ML-RPBE predicts that the (021) surface of SnSi3 (Cm) has a RPBE adsorption energy of N of -0.22 eV.